amorphous Y0.68In0.32O1.5 by ML-r²SCAN+rVV10 (remark: a learned potential made the glass) → formation energy relative to the pure elements -3.17 eV atom⁻¹